Machine-learning estimates, not calculations

Task: estimate the estimated HSE06 result for a complex of Ag replacing Hf and Lu replacing Hf (Ag_Hf–Lu_Hf) in ferroelectric orthorhombic HfO2.
Answer: complex binding energy (energy released on pairing) for (Ag_Hf-Lu_Hf)^4- from Ag_Hf^3- + Lu_Hf^- -0.34 eV

Q: What does estimated HSE06 give for a complex of a Ni interstitial and an O interstitial (Ni_i–O_i) in GaP (remark: shallow levels aren't counted)?
A: The E_CBM - E(+/2+) is 2.22 eV.

Task: estimate the ML-predicted HSE06 result for a complex of Mn replacing In and a Cr interstitial (Mn_In–Cr_i) in bixbyite In2O3 (Ia-3, #206) (remark: shallow levels aren't counted).
Answer: E(+/2+) - E_VBM 2.12 eV

Q: What does ML-HSE06 give for a complex of Ti replacing Ga and a F interstitial (Ti_Ga–F_i) in β-Ga2O3 (remark: shallow levels aren't counted)?
A: The E(-/0) - E_VBM is 4.05 eV.

Q: What does surrogate HSE06 give for a complex of Ga replacing P and a H interstitial (Ga_P–H_i) in InP (remark: shallow levels aren't counted)?
A: The E(+/2+) - E_VBM is 0.07 eV.

Task: estimate the ML-predicted r2SCAN result for S_i migration in bixbyite Y2O3 (2+ charge state).
Answer: migration barrier 1.77 eV

Q: What does ML-HSE06 give for a complex of a N-on-B antisite and Sc replacing B (N_B–Sc_B) in h-BN?
A: The complex binding energy (energy released on pairing) for Fermi level at the valence band maximum is 1.13 eV.

Task: estimate the ML-estimated HSE06 result for Be on Zn's site next to interstitial C in wurtzite ZnO (P63mc).
Answer: complex binding energy (energy released on pairing) for Fermi level at the conduction band minimum 0.82 eV

Q: What does ML-predicted HSE06 give for Nb on Mo's site next to W on Mo's site in 2H-MoS2 (P63/mmc)?
A: The complex binding energy (energy released on pairing) for (Nb_Mo-W_Mo)^- from Nb_Mo^- + W_Mo^0 is -0.13 eV.

Q: What does ML-predicted HSE06 give for a complex of F replacing O and a Li interstitial (F_O–Li_i) in alpha-Al2O3 (R-3c, #167)?
A: The complex binding energy (energy released on pairing) for (F_O-Li_i)^2- from F_O^- + Li_i^- is 1.27 eV.

Task: estimate the surrogate HSE06 result for a complex of Li replacing La and Mg replacing La (Li_La–Mg_La) in hexagonal La2O3 (P-3m1, #164).
Answer: complex binding energy (energy released on pairing) for neutral pair from neutral constituents 0.79 eV

Task: estimate the ML-HSE06 result for a complex of Li replacing Sn and a vanadium interstitial in tetragonal rutile SnO2 (remark: shallow levels aren't counted).
Answer: E(+/2+) - E_VBM 0.25 eV

Task: estimate the ML-predicted r2SCAN result for V_W-mediated P_W diffusion in W.
Answer: migration barrier 1.95 eV

Q: What does estimated r2SCAN give for Nb_i migration in zircon-type ZrSiO4 (3+ charge state)?
A: The migration barrier is 0.55 eV.

Task: estimate the ML-predicted HSE06 result for a complex of As replacing Zn and Cl replacing S (As_Zn–Cl_S) in cubic ZnS.
Answer: complex binding energy (energy released on pairing) for neutral pair from neutral constituents 2.32 eV

Q: What does ML-estimated HSE06 give for a complex of Ta replacing Ga and an In monovacancy (Ta_Ga–V_In) in CuAu-type In0.5Ga0.5As (an ordered alloy) (remark: shallow levels aren't counted)?
A: The E(-/0) - E_VBM is 0.38 eV.